Q: What does ML-r²SCAN give for Ba3 O8 Se4 Zn9 (space group #160)?
A: The largest longitudinal piezoelectric charge coefficient is 3.6 pC/N.

Task: estimate the ML-r²SCAN result for O8 Tl1 V2 Y1 (space group #119).
Answer: largest longitudinal piezoelectric charge coefficient 0.9 pC/N

Q: What does ML-r²SCAN+U and HSE06 give for Cu1 Nd1 Se8 Y4 (space group #216)?
A: The largest longitudinal piezoelectric charge coefficient is 1.7 pC/N.

Task: estimate the ML-r²SCAN result for LiH2PO4 (space group Pna21).
Answer: largest longitudinal piezoelectric charge coefficient 5.2 pC/N

Task: estimate the ML-r²SCAN result for Bi1 In1 Ni2 Ti2 (space group #122).
Answer: largest longitudinal piezoelectric charge coefficient 6.6 pC/N

Task: estimate the ML-r²SCAN result for C1 F2 In1 Sc1 (space group #156).
Answer: largest longitudinal piezoelectric charge coefficient 8.0 pC/N

Task: estimate the ML-r²SCAN+rVV10 and r²SCAN result for Be1 Cd1 Se2 (space group #160).
Answer: largest longitudinal piezoelectric charge coefficient 1.8 pC/N

Task: estimate the ML-r²SCAN result for Na3AsS3 (sodium thioarsenite) (space group #198).
Answer: largest longitudinal piezoelectric charge coefficient 2.6 pC/N